Surrogate-model predictions

Calculations on Al(111)/CoSi(110) with ML-estimated r²SCAN+rVV10 (remark: this method has passed no lab check, and failed one on pairs that react) yield a work of separation W_sep of 2.3 J m-2.

With ML-estimated r²SCAN+rVV10, we obtain for Cmcm Zr3AlN(001) on P63/mmc YSF(0001) (remark: this method failed a lab check: work of separation) a work of separation W_sep of 1.2 J m-2.

With ML-estimated r²SCAN+rVV10, we obtain for NiSb(101̄1)/AgCl(100) (remark: this method failed a lab check: work of separation) a work of separation W_sep of 1.3 J m-2.

Calculations on Ti₃O(0001)/Ni₃C(011̄2) with ML-estimated r²SCAN+rVV10 yield a work of separation W_sep of 5.3 J m-2.

With ML-estimated r²SCAN+rVV10, we obtain for Pm-3m NdCd(100) on Fm-3m RbBr(100) (remark: this method failed a lab check: work of separation) a work of separation W_sep of 0.4 J m-2.

With ML-estimated r²SCAN+rVV10, we obtain for Nb₃Si₂(110)/In(110) a work of separation W_sep of 2.7 J m-2.

Calculations on Fm-3m Rh2P(111) on Fddd TiGe2(010) with ML-estimated r²SCAN+rVV10 yield a work of separation W_sep of 2.4 J m-2.

With ML-estimated r²SCAN+rVV10, we obtain for CuPd(110)/CaWO₄(001) (remark: this method failed a lab check: a work of adhesion's change between two substrates) a work of separation W_sep of 0.7 J m-2.

Calculations on ErSb(100)/SrPd₂(100) with ML-estimated r²SCAN+rVV10 yield a work of separation W_sep of 1.7 J m-2.

Calculations on CuS₂(100)/SrPd₂(100) with ML-estimated r²SCAN+rVV10 yield a work of separation W_sep of 2 J m-2.

With ML-estimated r²SCAN+rVV10, we obtain for In(110)/TaP(001) a work of separation W_sep of 3.3 J m-2.

With ML-estimated r²SCAN+rVV10, we obtain for RuP₂(010)/CaSO₄(001) a work of separation W_sep of 0.3 J m-2.

With ML-estimated r²SCAN+rVV10, we obtain for ZnO(101̄0)/MgCN₂(011̄2) a work of separation W_sep of 1.5 J m-2.

Calculations on WTe₂(001)/NbO(100) with ML-estimated r²SCAN+rVV10 yield a work of separation W_sep of 1.4 J m-2.

With ML-estimated r²SCAN+rVV10, we obtain for Ni₅Ge₃(110)/BaAu₂O₄(100) (remark: this method failed a lab check: work of separation) a work of separation W_sep of 2.8 J m-2.

With ML-estimated r²SCAN+rVV10, we obtain for hexagonal Si₃N₄(101̄0)/BaSnF₆(101̄0) a work of separation W_sep of 0.9 J m-2.

Calculations on RbLaS₂(0001)/tetragonal PbTiO₃(100) with ML-estimated r²SCAN+rVV10 yield a work of separation W_sep of 0.4 J m-2.

With ML-estimated r²SCAN+rVV10, we obtain for Pnma PtSi(100) on P-6m2 ZrTe(10-10) a work of separation W_sep of 0.8 J m-2.

Calculations on P63/mmc Ta2AlC(0001) on P42/nmc HfO2(101) with ML-estimated r²SCAN+rVV10 (remark: this method failed a lab check: work of separation) yield a work of separation W_sep of 2.2 J m-2.

Calculations on VB(010)/CuInTe₂(110) with ML-estimated r²SCAN+rVV10 (remark: this method failed a lab check: work of separation) yield a work of separation W_sep of 2.4 J m-2.

Calculations on TiSi₂(111) [Fddd]/Cu₂MgSiS₄(010) with ML-estimated r²SCAN+rVV10 (remark: this method failed a lab check: work of separation) yield a work of separation W_sep of 0.8 J m-2.

Calculations on IrGe(101)/hexagonal Co(0001) with ML-estimated r²SCAN+rVV10 yield a work of separation W_sep of 3.8 J m-2.

Calculations on P63/mmc Re(10-11) on C2221 Y3TaO7(110) with ML-estimated r²SCAN+rVV10 (remark: this method failed a lab check: work of separation) yield a work of separation W_sep of 2 J m-2.

Calculations on P42/mnm IrO2(110) on C2/m Sc2Si2O7(010) with ML-estimated r²SCAN+rVV10 (remark: this method failed a lab check: work of separation) yield a work of separation W_sep of 1.1 J m-2.